Compound & Space group & Theory & K$_0$ [GPa] \\
\hline
Nd$_5$SiTeSe$_7$ & Pm$\bar{3}$ & ML-r2SCAN+rVV10 & 59 \\
BaRhHgAl & Cmcm & ML-r2SCAN+rVV10 & 52 \\
HfBe2Zn7CdS12 & P1 & ML-r²SCAN & 72 \\
Ca$_6$Nb$_4$Cu$_3$S$_{15}$ & I$\bar{4}$2m & ML-r2SCAN+rVV10 & 60 \\
LiCo2Rh & P-3m1 & ML-r²SCAN & 131 \\
La2Zn4GaOs3 & Cmc21 & ML-r²SCAN & 115 \\
HfTiBiP & P$\bar{6}$m2 & ML-r²SCAN & 116 \\
ErCoB$_4$ & I4/mmm & ML-r²SCAN & 213 \\
SrMg2Y6 & Immm & ML-r²SCAN & 34 \\
Ti$_2$Mn$_2$Cu$_4$PS$_{11}$ & Pmma & ML-r²SCAN & 71 \\
Ca$_2$SrCuSe$_4$ & Cmcm & ML-r2SCAN+rVV10 & 51 \\
Ba$_2$SrCa$_6$Mg$_2$CdTe$_{12}$ & P$\bar{4}$m2 & ML-r²SCAN & 36 \\